According to ML-r²SCAN+rVV10, Cs3PaTe8 (space group #1) has an energy separation ΔE to the next valence band of 0.300 eV.
According to ML-r²SCAN+rVV10, As14H28N2O12Zn (space group #2) has an energy separation ΔE to the next valence band of 0.081 eV.
According to ML-r2SCAN, KGeB5C2 (space group Cmc21) has an energy separation ΔE to the next valence band of 0.075 eV.
At the ML-r2SCAN level, CdLuF5 (space group C2/c) shows an energy separation ΔE to the next valence band of 0.025 eV.
At the ML-r2SCAN level, LiSr2ReO6 (space group P21/c) shows an energy separation ΔE to the next valence band of 0.001 eV.
At the ML-r²SCAN+rVV10 level, Ac2Hf2O5Te2 (space group #139) shows an energy separation ΔE to the next valence band of 0.001 eV.
At the ML-r2SCAN level, NaAgAs2 (space group Pna21) shows an energy separation ΔE to the next valence band of 0.040 eV.
At the ML-r2SCAN level, Na2MgSiS4 (space group #121) shows an energy separation ΔE to the next valence band of 0.187 eV.
According to ML-r2SCAN, KRbAgWO3F3 (space group #15) has an energy separation ΔE to the next valence band of 0.087 eV.
At the ML-r²SCAN+rVV10 level, CsInGeCl6 (space group #149) shows an energy separation ΔE to the next valence band of 1.377 eV.
According to ML-r²SCAN+rVV10, Te14H28N2O12Zn (space group #2) has an energy separation ΔE to the next valence band of 0.056 eV.
At the ML-r2SCAN level, BaLa2In2O7 (space group #9) shows an energy separation ΔE to the next valence band of 0.037 eV.
According to ML-r²SCAN+rVV10, ordered Cs0.5Rb1.5PuI2Br4 (space group #44) has an energy separation ΔE to the next valence band of 0.040 eV.
At the ML-r²SCAN+U level, Sr4CoTaO8 (space group #65) shows an energy separation ΔE to the next valence band of 0.024 eV.
According to ML-r²SCAN+rVV10, ThMnPo3 (space group #63) has an energy separation ΔE to the next valence band of 0.238 eV.
According to ML-r²SCAN+rVV10, C24H26N4O4 (space group #2) has an energy separation ΔE to the next valence band of 0.128 eV.
At the ML-r2SCAN level, CsK2Zn2F7 (space group #139) shows an energy separation ΔE to the next valence band of 0.003 eV.
At the ML-r²SCAN+rVV10 level, ordered Sn0.25Ge0.75Te (space group #14) shows an energy separation ΔE to the next valence band of 0.064 eV.
At the ML-r2SCAN level, TlInF3 (space group C2/m) shows an energy separation ΔE to the next valence band of 1.347 eV.
At the ML-r2SCAN level, HgIn2Se2 (space group #187) shows an energy separation ΔE to the next valence band of 0.893 eV.
At the ML-r2SCAN level, Rb7TlZn5Ge15 (space group #203) shows an energy separation ΔE to the next valence band of 0.000 eV.
At the ML-r2SCAN level, ordered Na0.125Li0.875Mg6ScO8 (space group #139) shows an energy separation ΔE to the next valence band of 0.006 eV.
According to ML-r²SCAN+rVV10, B13H18O2 (space group #2) has an energy separation ΔE to the next valence band of 0.025 eV.
At the ML-r²SCAN+rVV10 level, Li2HgSCl2 (space group #36) shows an energy separation ΔE to the next valence band of 0.004 eV.